# Predictions of a model fitted to DFT for materials that may not exist (not calculations)

* P6$_{3}$/mcm Hf$_{5}$Si$_{3}$(10$\bar{1}$0)/Cmcm tantalum monoboride (111): ML-r2SCAN+rVV10 contact potential -0.57 eV